Rough figures, taken from calculations and perturbed at random

bulk hexagonal BN, O substituting for N directly beside one H atom in an interstitial position by approximate HSE06 -> +1/0 thermodynamic level (from VBM) 0.51 eV
HfZrO4 (Pc), Sr on Hf's site next to Ta on Hf's site, an ordered alloy by approximate HSE06 (remark: the host may rearrange around Sr_Hf–Ta_Hf(+1)) -> +1/-1 ionization level above the VBM 1.47 eV
θ-Al2O3 (C2/m), Hf on Al's site next to Si on Al's site by approximate HSE06 -> transition level above valence band (-1/-2) 6.11 eV
zinc-blende GaAs (F-43m), complex of Mg on the Ga sublattice and Si occupying one As site at nearest-neighbour separation by approximate HSE06 -> energy of the -1/-2 transition above the valence band top 1.18 eV
silicon, B at a site normally held by Si and substitutional N on the Si site on neighbouring sites by approximate HSE06 -> transition level above valence band (0/-1) 1 eV
β-Ga2O3, Ge occupying one Ga site and Fe substituting for Ga on neighbouring sites by approximate HSE06 -> energy of the +2/+1 transition above the valence band top 0.32 eV
wurtzite GaN, S at a N site beside C replacing a Ga atom by approximate HSE06 (remark: the host may rearrange around C_Ga–S_N(0)) -> transition level above valence band (+1/0) 3.02 eV
hexagonal La2O3, Ge_La-Y_La complex by approximate HSE06 (remark: Ge_La–Y_La(-1) has rearranged away from the named sites; the host may rearrange around Ge_La–Y_La(-1)) -> thermodynamic +1/-1 level above the valence band 3.78 eV
monoclinic ZrO2 (P21/c), Ti on the Zr sublattice immediately neighbouring the Ca_Zr substitutional defect by approximate HSE06 (remark: the host may rearrange around Ca_Zr–Ti_Zr(0)) -> E(0/-2) − E_VBM 0.86 eV
monoclinic HfO2 (P21/c), In on Hf's site next to S on O's site by approximate HSE06 (remark: a level of In_Hf–S_O may be missing) -> transition level above valence band (+3/+1) 1.62 eV
zinc-blende CdTe, complex of an As_Te substitution and a missing Cd atom by approximate HSE06 (remark: As_Te–v_Cd(+3) can rearrange into a lower defect; As_Te–v_Cd(+2) can rearrange into a lower defect; As_Te–v_Cd can rearrange into a lower defect) -> transition level above valence band (+3/+2) 0.66 eV
rhombohedral LaAlO3 (R-3c), N on O's site by approximate HSE06 -> transition level above valence band (+3/0) 0.87 eV
2H-AlN, Hf on the Al sublattice as a nearest neighbour of substitutional Mg on the Al site by approximate HSE06 -> +1/0 level relative to the VBM 0.22 eV
rutile SnO2, empty Sn lattice site and a single Ta atom replacing Sn on neighbouring sites by approximate HSE06 (remark: Ta_Sn–v_Sn(+1) can rearrange into a lower defect; the host may rearrange around Ta_Sn–v_Sn(+1); the host may rearrange around Ta_Sn–v_Sn(0); Ta_Sn–v_Sn can rearrange into a lower defect) -> +1/0 ionization level above the VBM 0.79 eV